Surrogate-model predictions

crystal, method, remark, work of separation [J/m²]
bixbyite-type In2O3(110)/Zn(0001) interface, surrogate r2SCAN+rVV10, this method failed a lab check: a work of adhesion's change between two substrates, 1.24
Fm-3m ThN(100) on P42/mnm MgH2(100), surrogate r2SCAN+rVV10, this method failed a lab check: work of separation, 1.08
NdTe(100)/Ba2NF(10-14), surrogate r2SCAN+rVV10, this method failed a lab check: work of separation, 0.78
Ti6Ge5(110)/PtIn2(111), surrogate r2SCAN+rVV10, -, 1.84
Si(110)/CuGaS2(101), surrogate r2SCAN+rVV10, -, 1.57
Pna21 CdP2(010) on F-43m BeS(110), surrogate r2SCAN+rVV10, -, 0.39
Fm-3m ScS(100) on Fm-3m VH2(111), surrogate r2SCAN+rVV10, -, 1.14
Ta2O5(100)/SnWO4(010), surrogate r2SCAN+rVV10, -, 0.78
MgB2(10-11)/Mo2GaC(0001), surrogate r2SCAN+rVV10, -, 4.28
PdCu3(111)/SrZn2P2(0001), surrogate r2SCAN+rVV10, this method failed a lab check: work of separation, 1.91
BaBiO3(111)/NaBr(100), surrogate r2SCAN+rVV10, -, 0.46
Ti2GaC(0001)/Pt(110), surrogate r2SCAN+rVV10, -, 6.06
Ca3AsN(100)/SrTiO3(110), surrogate r2SCAN+rVV10, -, 0.83
SrS(100)/Ba3MgNb2O9(10-12), surrogate r2SCAN+rVV10, -, 0.81
Mo(100)/Zr9S2(001), surrogate r2SCAN+rVV10, -, 4.96
TaC(100)/LaTe(100), surrogate r2SCAN+rVV10, -, 1.41
V3Sb(110)/BaSnO3(110), surrogate r2SCAN+rVV10, this method failed a lab check: work of separation, 3.95
Er(0001)/AgAlTe2(101), surrogate r2SCAN+rVV10, this method failed a lab check: work of separation, 2
YbIn(111)/Ti2AlN(0001), surrogate r2SCAN+rVV10, -, 3.1
Cr5B3(001)/MgCu2(100), surrogate r2SCAN+rVV10, -, 3.83
In(001)/LiPd(10-10), surrogate r2SCAN+rVV10, -, 2.59
SnO2(100)/CuZn(110) interface, surrogate r2SCAN+rVV10, this method failed a lab check: a work of adhesion's change between two substrates, 1.22
I4/mmm In(001) on Cmcm TiSi2(021), surrogate r2SCAN+rVV10, -, 1.4
Tl(0001) on Ta3N5(110) (pseudobrookite structure), surrogate r2SCAN+rVV10, this method failed its lab check, 0.83